# Estimates from a network trained on simulations for known or invented materials

With ML-r2SCAN meta-GGA, we obtain for Ca2MnSe3 [P-4m2] a formation energy of -1.71 eV/atom.
Calculations on CsScS$_{2}$ [C2/c] with ML-r2SCAN meta-GGA yield a formation energy of -1.92 eV/atom.